{"compound": "Sn₃RhSr(110) slab", "space_group": "I4mm, tetragonal", "method": "ML-RPBE", "CO adsorption energy (RPBE) [eV]": -1.3}
{"compound": "InPdU(101̄0) slab", "space_group": "P6̄2m, hexagonal", "method": "ML-RPBE", "E_ad of N using RPBE [eV]": -1.7}